Properties predicted by machine learning for known or invented materials

We ran ML-r2SCAN+rVV10 on a film of La (111) on rutile-type SnO2 (101) (remark: this method failed a lab check) and found that its work of separation is 4.1 J/m².
We ran ML-r2SCAN+rVV10 on a film of Nb (110) on Mo-terminated A15-type Mo3Si (001) (remark: this method failed a lab check) and found that its work of separation is 4.4 J/m².
When a film of Pb (111) on O-terminated delafossite-type PtCoO2 (01−11) is calculated with ML-r2SCAN+rVV10 (remark: this method failed a lab check), the work of separation is 1.5 J/m².
We ran ML-r2SCAN+rVV10 on Nb(110) on Sn-ended CaSnO3(010) (orthorhombic perovskite structure) (remark: this method failed a lab check) and found that its work of separation is 3.7 J/m².
When a film of Bi (0001) on Zr-terminated orthorhombic perovskite-type SrZrO3 (010) is calculated with ML-r2SCAN+rVV10 (remark: this method failed a lab check), the work of separation is 0.4 J/m².
We ran ML-r2SCAN+rVV10 on a film of TiAl (101) on olivine-type Mg2SiO4 (100) (remark: this method failed a lab check) and found that its work of separation is 1.1 J/m².
When a film of In (101) on rutile-type RuO2 (100) is calculated with ML-r2SCAN+rVV10 (remark: this method failed a lab check), the work of separation is 1.8 J/m².
When Bi(0001) on Al-ended LiAlO2(101) (γ-LiAlO2 structure) is calculated with ML-r2SCAN+rVV10 (remark: this method failed a lab check), the work of separation is 0.4 J/m².
When a film of Ti (0001) on Sr-terminated orthorhombic perovskite-type SrSnO3 (010) is calculated with ML-r2SCAN+rVV10 (remark: this method failed a lab check), the work of separation is 2.2 J/m².
We ran ML-r2SCAN+rVV10 on a film of Cu (001) on ThH2-type Pt2Si (100) (remark: this method failed a lab check) and found that its work of separation is 3.2 J/m².
We ran ML-r2SCAN+rVV10 on a film of Pt (001) on rock salt-type TiC (001) (remark: this method failed a lab check) and found that its work of separation is 3.6 J/m².
When a film of Pb (001) on N-terminated antiperovskite-type Ti3AlN (111) is calculated with ML-r2SCAN+rVV10 (remark: this method failed a lab check), the work of separation is 1.3 J/m².
We ran ML-r2SCAN+rVV10 on Zr(0001) on SrMoO4(001) (scheelite structure) (remark: this method failed a lab check) and found that its work of separation is 2.5 J/m².
When Cd(0001) on Si-ended W5Si3(110) (W5Si3 structure) is calculated with ML-r2SCAN+rVV10 (remark: this method failed a lab check), the work of separation is 1.3 J/m².
When a film of AgMg (110) on litharge-type SnO (001) is calculated with ML-r2SCAN+rVV10 (remark: this method failed a lab check), the work of separation is 0.7 J/m².
We ran ML-r2SCAN+rVV10 on Mo(110) on MoSi2(110) (molybdenum disilicide structure) (remark: this method failed a lab check) and found that its work of separation is 4.9 J/m².